Neural-network predictions for known or invented materials (not simulated directly).

With ML-DFT (r2SCAN), we obtain for an amorphous SiO₂/HfO₂ stack with an oxide layer whose cations are 75% holmium and 25% yttrium (remark: a learned potential made the glass; this method failed a lab check; the HfO2 is largely crystalline) a threshold-voltage change (ΔV_TH) of -0.352 V.